Approximate values from a learned model:

formula & symmetry & theory & result \\
\hline
CrVO5 & P4/mmm & ML-r2SCAN+U+rVV10 & volume 12.6 Å³/atom \\
Hf$_3$PRh$_2$ & P4/mmm & ML-DFT (r2SCAN) & states at Fermi level with spin-orbit coupling 0.611 per eV per atom \\
Cu$_2$GeSe$_4$ & I$\bar{4}$2m & ML-r2SCAN+rVV10 & Young's modulus 32.4 GPa \\
La$_8$Al$_4$GeAu$_3$ & I4/mmm & ML-DFT (r2SCAN) & sunlight absorbed by an opaque piece 40.5 % \\